ML estimates (not simulated directly):

[ML-r2SCAN+rVV10] GeHf4S8 in C2/m: imaginary permittivity ε″ at 633 nm = 1
[ML-r²SCAN] Dy24Lu10Ge3Te14Se12O9 in R-3m: imaginary permittivity ε″ at 633 nm = 6
[ML-r²SCAN] BaCa2Sc2Sn2 in P2_12_12_1, no. 19: imaginary permittivity ε″ at 633 nm = 16
[ML-r²SCAN] LaHfGa2P2 in P63/mmc: imaginary permittivity ε″ at 633 nm = 15
[ML-r²SCAN] Sc2Zr2Zn in I4/mmm, no. 139: imaginary permittivity ε″ at 633 nm = 16
[ML-r²SCAN] Y3ScSb4 in Cmmm: imaginary permittivity ε″ at 633 nm = 13
[ML-r²SCAN] BaVGe3 in Fmm2: imaginary permittivity ε″ at 633 nm = 20
[ML-r²SCAN] ScPd6Cu in Cmmm, no. 65: imaginary permittivity ε″ at 633 nm = 20
[ML-r²SCAN] MgY3Al4 in P4/mmm, no. 123: imaginary permittivity ε″ at 633 nm = 32
[ML-r²SCAN] YbRuC2 in Amm2, no. 38: imaginary permittivity ε″ at 633 nm = 15
[ML-r²SCAN] NaCu2GeTe in P-1, no. 2: imaginary permittivity ε″ at 633 nm = 8
[ML-r²SCAN] AlIn3Cu4Sb4 in P3m1, no. 156: imaginary permittivity ε″ at 633 nm = 35
[ML-r²SCAN] Mg5Al2 in C2/m: imaginary permittivity ε″ at 633 nm = 20
[ML-r²SCAN] Ni2AlRh in P4/mmm, no. 123: imaginary permittivity ε″ at 633 nm = 26
[ML-r²SCAN] Y3Ni2RhC9 in P4_2mc, no. 105: imaginary permittivity ε″ at 633 nm = 14
[ML-r²SCAN] NbIn16Ga2Pd6Pt5 in Cmmm, no. 65: imaginary permittivity ε″ at 633 nm = 21
[ML-r2SCAN+rVV10] BaRh2Bi2O in P4/mmm, no. 123: imaginary permittivity ε″ at 633 nm = 14
[ML-r²SCAN] SrMgZnIn2 in I4mm, no. 107: imaginary permittivity ε″ at 633 nm = 20
[ML-r²SCAN] Ru3Ag7 in Im-3m, no. 229: imaginary permittivity ε″ at 633 nm = 23
[ML-r²SCAN] LaPt3As in P4/nmm, no. 129: imaginary permittivity ε″ at 633 nm = 19
[ML-r²SCAN] Ti2Al12ZnSb in I4/mmm, no. 139: imaginary permittivity ε″ at 633 nm = 41
[ML-r²SCAN] La2Pd4ZnAs3 in P-4m2, no. 115: imaginary permittivity ε″ at 633 nm = 13
[ML-r²SCAN] YPtAu in Imma: imaginary permittivity ε″ at 633 nm = 19
[ML-r²SCAN] Sc5MgS4 in I4/m, no. 87: imaginary permittivity ε″ at 633 nm = 12
[ML-r²SCAN] Zr3Sc3TaTi24N39 in P-1: imaginary permittivity ε″ at 633 nm = 6
[ML-r²SCAN] La4Ti3Sn3PdPt in P4/mmm, no. 123: imaginary permittivity ε″ at 633 nm = 18
[ML-r²SCAN] CaHfTaAl2Pd in I4mm, no. 107: imaginary permittivity ε″ at 633 nm = 20
[ML-r²SCAN] Ac4GeN2 in Cmcm, no. 63: imaginary permittivity ε″ at 633 nm = 11
[ML-r²SCAN] Nd2Zr3As3RuPt6Rh2 in P-62m: imaginary permittivity ε″ at 633 nm = 20
[ML-r²SCAN] Rh4Cu3In in R-3m, no. 166: imaginary permittivity ε″ at 633 nm = 19
[ML-r²SCAN] Sr8Ga24IrRu3 in P-3m1, no. 164: imaginary permittivity ε″ at 633 nm = 22
[ML-r²SCAN] Zr5Fe4Cu in P4/mmm, no. 123: imaginary permittivity ε″ at 633 nm = 20